Estimated by a model fitted to DFT

Compound & Method & Remark & Result \\
\hline
NbSi$_{2}$(0001) deposited on Sc$_{5}$Ge$_{3}$(0001) & surrogate r2SCAN+rVV10 & - & work of separation (WoS) 3.02 J/m² \\
Co$_{2}$FeAl(110) deposited on ZrNi$_{3}$(10$\bar{1}$0) & surrogate r2SCAN+rVV10 & - & work of separation (WoS) 4.22 J/m² \\
Nb(110) in contact with ZrSi(210) & surrogate r2SCAN+rVV10 & this method has passed no lab check, and failed one on pairs that react & interfacial cleavage energy 3.58 J/m² \\
SmRh(100) deposited on TbN(100) & surrogate r2SCAN+rVV10 & this method failed a lab check: work of separation & work of separation (WoS) 2.95 J/m² \\
Fd-3m Ti2C(111) on I4/mmm K2UO4(001) & surrogate r2SCAN+rVV10 & this method failed a lab check: work of separation & work of separation (WoS) 1.94 J/m² \\
Ni$_{3}$Sn$_{4}$(001) deposited on HfH$_{2}$(101) & surrogate r2SCAN+rVV10 & - & work of separation (WoS) 2.2 J/m² \\
Ta$_{2}$Si(211) deposited on NbRu(101) & surrogate r2SCAN+rVV10 & - & work of separation (WoS) 4.82 J/m² \\
Cu$_{3}$Au(111) deposited on RuO$_{2}$(101) & surrogate r2SCAN+rVV10 & - & work of separation (WoS) 1.81 J/m² \\
Ce(111) in contact with ZrSiO$_{4}$(100) & surrogate r2SCAN+rVV10 & this method failed a lab check: a work of adhesion's change between two substrates & interfacial cleavage energy 1.62 J/m² \\
BaAg$_{2}$(112) deposited on MoSi$_{2}$(101) & surrogate r2SCAN+rVV10 & - & work of separation (WoS) 2.16 J/m² \\
SrPd$_{5}$(0001) deposited on CrBr$_{3}$(0001) & surrogate r2SCAN+rVV10 & this method failed a lab check: work of separation & work of separation (WoS) 0.75 J/m² \\
Cmcm SnSe(010) on P4mm PbTiO3(210) & surrogate r2SCAN+rVV10 & - & work of separation (WoS) 0.64 J/m² \\
tetragonal MoO$_{2}$(100) deposited on ScPO$_{4}$(110) & surrogate r2SCAN+rVV10 & this method failed a lab check: work of separation & work of separation (WoS) 2.1 J/m² \\
Pd(111) in contact with rutile-type GeO$_{2}$(110) & surrogate r2SCAN+rVV10 & this method failed a lab check: a work of adhesion's change between two substrates & interfacial cleavage energy 1.09 J/m² \\
C2221 Y3TaO7(110) on Fm-3m Na2O(111) & surrogate r2SCAN+rVV10 & - & work of separation (WoS) 1.16 J/m² \\
TiSi$_{2}$(010) (Fddd) deposited on CaAgP(10$\bar{1}$0) & surrogate r2SCAN+rVV10 & this method failed a lab check: work of separation & work of separation (WoS) 2.03 J/m² \\
YZn(110) deposited on Tc(0001) & surrogate r2SCAN+rVV10 & - & work of separation (WoS) 3.57 J/m² \\
Fe(110) deposited on NiSb(10$\bar{1}$0) & surrogate r2SCAN+rVV10 & - & work of separation (WoS) 2.33 J/m² \\
Os(0001) on Si-ended Mo3Si(110) (A15 structure) & surrogate r2SCAN+rVV10 & this method has passed no lab check, and failed one on pairs that react & interfacial cleavage energy 5.07 J/m² \\
Ti$_{8}$C$_{5}$(01$\bar{1}$2) deposited on ZnIn$_{2}$Te$_{4}$(100) & surrogate r2SCAN+rVV10 & this method failed a lab check: work of separation & work of separation (WoS) 1.78 J/m² \\
NbAu$_{2}$(11$\bar{2}$0) deposited on Ba$_{2}$ZnN$_{2}$(101) & surrogate r2SCAN+rVV10 & this method failed a lab check: work of separation & work of separation (WoS) 0.93 J/m² \\
Hf$_{3}$AlN(001) deposited on BeTe(100) & surrogate r2SCAN+rVV10 & this method failed a lab check: work of separation & work of separation (WoS) 1.93 J/m² \\
Cmcm NiB(010) on P-3m1 Li2CeP2(0001) & surrogate r2SCAN+rVV10 & this method failed a lab check: work of separation & work of separation (WoS) 1.14 J/m² \\
cubic TaN(100) deposited on Ca$_{4}$Sb$_{2}$O(001) & surrogate r2SCAN+rVV10 & this method failed a lab check: work of separation & work of separation (WoS) 0.96 J/m² \\